Predictions of a model fitted to DFT for real and hypothetical materials (not calculations).

## NaMg4P3 [R-3m, no. 166]
ML-DFT (r2SCAN) results
hole mass: 0.92 m_e

## C10H9BrN4OS [P-1, no. 2]
ML-r²SCAN+rVV10 results
hole mass: 7.5 m_e

## Cs2CuVCl6 [P-3m1, no. 164]
ML-r²SCAN+U+rVV10 results
hole mass: 8.0 m_e

## Li5BiS4 [Immm, no. 71]
ML-DFT (r2SCAN) results
hole mass: 0.55 m_e

## Cs2AcSbTe4 [P2/m]
ML-r²SCAN+rVV10 results
hole mass: 0.97 m_e

## Fr2TiBr4F2 [C2/m, no. 12]
ML-r²SCAN+rVV10 results
hole mass: 1.56 m_e

## Cs3Ba2P7N14 [P-1, no. 2]
ML-DFT (r2SCAN) results
hole mass: 2.57 m_e

## Ba2Si2Te5 [Pna2_1, no. 33]
ML-r²SCAN+rVV10 results
hole mass: 1.48 m_e

## HoLuI2Br2F2 [P-1, no. 2]
ML-DFT (r2SCAN) results
hole mass: 1.29 m_e

## AlTeI [Pnna, no. 52]
ML-r²SCAN+rVV10 results
hole mass: 1.34 m_e

## Nd3Sb5S12 [I-43m, no. 217]
ML-DFT (r2SCAN) results
hole mass: 3.3 m_e

## Pb2Co7(TaO4)6 [P-1]
ML-DFT (r2SCAN) results
hole mass: 13.4 m_e

## KTbBr4 [Pmn2_1, no. 31]
ML-r²SCAN+rVV10 results
hole mass: 2.41 m_e

## SePtV2O8 [I-4m2]
ML-DFT (r2SCAN) results
hole mass: 2.25 m_e

## B3AsO6 [C2/c, no. 15]
ML-r²SCAN+U results
hole mass: 3.6 m_e

## MnTl2SnS4 [I-42m, no. 121]
ML-r²SCAN+rVV10 results
hole mass: 0.83 m_e

## Zr6Al4Fe2Ge3Te3Ir6 [P-4m2, no. 115]
ML-DFT (r2SCAN) results
hole mass: 1.45 m_e

## BaPdSc2O6 [Pnma, no. 62]
ML-DFT (r2SCAN) results
hole mass: 3.3 m_e

## LiCuZr2F11 [P-1, no. 2]
ML-DFT (r2SCAN) results
hole mass: 41 m_e

## Na2PdMn(PO4)2 [P-1, no. 2]
ML-r²SCAN+U results
hole mass: 7.6 m_e

## Tc4I3Br9Cl4 [P1, no. 1]
ML-r²SCAN+rVV10 results
hole mass: 7.7 m_e

## K2SrThSe4 [P2/m]
ML-r²SCAN+rVV10 results
hole mass: 1.27 m_e

## Dy3PoGaSe7 [P6_3, no. 173]
ML-DFT (r2SCAN) results
hole mass: 1.01 m_e

## K3Al2As3 [P2_1/m, no. 11]
ML-r²SCAN+rVV10 results
hole mass: 1.12 m_e

## BiIn2CrS6 [R3, no. 146]
ML-r²SCAN+U results
hole mass: 1.71 m_e

## Ba4GeTe5 [I4/mmm, no. 139]
ML-r²SCAN+rVV10 results
hole mass: 0.59 m_e

## Ba3MgSb2O9 [P-3m1, no. 164]
ML-DFT (r2SCAN) results
hole mass: 2.41 m_e

## Ni5(PO4)3Br [P6_3/m, no. 176]
ML-DFT (r2SCAN) results
hole mass: 4.6 m_e

## LiBaSr2In2GaAs2O5 [I-4m2, no. 119]
ML-r²SCAN, without spin-orbit coupling, averaged at 300 K, over all directions results
mean hole mass: 0.58 mₑ

## Sc2TeO6 [P2_1/c, no. 14]
ML-DFT (r2SCAN) results
hole mass: 5.3 m_e

## Li2Mn(AsO4)(CO3) [P2_1/m, no. 11]
ML-r²SCAN+rVV10 results
hole mass: 4.8 m_e

## C3H8CuN2O4 [P21]
ML-r²SCAN+rVV10 results
hole mass: 12.1 m_e